Ag2 Cd1 S4 Si1 (space group Pna2₁), at 300 K by ML-r²SCAN -> percentage contribution of tunneling to thermal conductivity 28.8
silver copper sulfide (Ag₃CuS₂) (space group R3̄m) by ML-r2SCAN+rVV10 -> ∂Eg/∂p -75 meV/GPa
calcium indium nitride (Ca₃In₂N₄) (space group C2/c), at 300 K by ML-r²SCAN -> frequency at 90% cumulative lattice thermal conductivity 197 cm⁻¹
Al1 Ge3 La4 Nb1 Zr2 (space group P4mm) by ML-r²SCAN -> ρλ product along the best axis 22.8 ×10⁻¹⁶ Ω m²